Machine-learning estimates for known or invented materials (not first-principles results):

crystal; symmetry; method; estimated energy gap [eV]
Mn8O7Cl8; P21/m; ML-r2SCAN+rVV10; 0.55
cubic CaLa3H8; No. 221; ML-r²SCAN; 0.00